Surrogate-model predictions for possibly hypothetical materials:

[ML-r2SCAN] HfNb2Al2 [P4/mbm]: ΔEf = -0.36 eV atom⁻¹
[ML-r²SCAN with HSE06 band edges] lithium tantalum niobium oxide (Li₂TaNbO₆) [No. 146], F_O defect (remark: further charges may be stable): charge-state transition level (0/1+) referenced to the VBM = 4.35 eV
[ML-r2SCAN] a-SiO₂/(Ce,Ge)Ox/a-HfO₂ (Ce:Ge = 75:25 in the interlayer) (remark: a learned potential made the glass; this method failed a lab check; the HfO2 is largely crystalline): threshold voltage shift ΔVth = -0.467 V
[ML-r²SCAN+rVV10 with HSE06 band edges] cubic AlSb(110) with a trigonal Ti₃O(0001) overlayer, lattice match 3 (remark: this method failed a lab check): electron barrier height = 0.83 eV
[ML-r2SCAN] interface between ZrRe and a-Al₂O₃ (remark: a learned potential made the glass): rigid work of separation = 3.24 J m⁻²
[ML-r2SCAN] amorphous Ta92Ga4Zr4 oxide (remark: a learned potential made the glass): dielectric constant κ (static) = 18.6
[ML-r²SCAN+rVV10] amorphous Sn–Zr–Ta–Al–O (14.1 at.% Sn, 9.9 at.% Zr, 5.9 at.% Ta, 3 at.% Al and 67.2 at.% O) (remark: a learned potential made the glass): formation energy = -2.68 eV atom⁻¹
[ML-r²SCAN0] rubidium potassium vanadium oxide (RbK₂VO₄) [No. 121]: ΔEf = -2.34 eV atom⁻¹
[an ML model of a learned potential] amorphous Al–Si–Ti–O–N (21.4 at.% Al, 16.7 at.% Si, 1.6 at.% Ti, 43.4 at.% O and 16.9 at.% N): mass density = 2.81 g/cc
[ML-r2SCAN] Li-doped Mo at 400 K: Gibbs energy of GB segregation = -0.60 eV
[ML-r2SCAN] potassium thallium actinium selenide (K₃TlAc₂Se₆) [No. 12], (110) surface: E_surf = 0.33 J m⁻²
[ML-r2SCAN] PrGeBO5 [Pmn21], (010) surface (remark: 4f levels left out): ionization energy = 7.17 eV
[ML-r²SCAN+rVV10] Cu(001) on CaTiO3(001) (orthorhombic perovskite structure) (remark: this method failed a lab check): separation work = 1.05 J m⁻²
[ML-r²SCAN+rVV10 with HSE06 band edges] Fm-3m CrN(100) on I4/mmm Ca4As2O(001): valence band step from Ca₄As₂O to CrN = -0.23 eV
[ML-r2SCAN] intermetallic LaScIr₄ [No. 1]: ωp = 1.94 eV
[ML-r²SCAN+rVV10] Be₂PbBPO₇ [No. 2]: shear modulus μ = 59 GPa
[ML-r²SCANh] Ba3ScAl2O8 [C2/m]: total (electronic + ionic) dielectric constant = 17.2
[ML-r²SCAN+U] Mo₃Hf₂YBa₃O₁₃ [No. 203]: predicted E_gap = 2.66 eV
[ML-r2SCAN] AuPd₄Zn₃AlHf₂ [No. 229]: ΔEf = -0.58 eV atom⁻¹
[ML-r²SCAN with HSE06's shift] amorphous Ta–Y–O (21.9 at.% Ta, 9.4 at.% Y and 68.8 at.% O) (remark: a learned potential made the glass; this method failed a lab check): predicted optical gap E_opt from Tauc extrapolation = 4.82 eV
[ML-r2SCAN] amorphous Co55B37Si8 (remark: a learned potential made the glass): formation energy = -0.08 eV atom⁻¹
[ML-r2SCAN] Au3In on Ga2AsSb(110): interface energy = 0.31 J m⁻²
[ML-r2SCAN] AcOF [No. 62], temperature: 300 K: lattice contribution to thermal conductivity in the isotopically pure limit = 4.4 W m⁻¹ K⁻¹
[ML-r2SCAN] Ca₃SiAg₄ [No. 123]: shear modulus μ = 21.4 GPa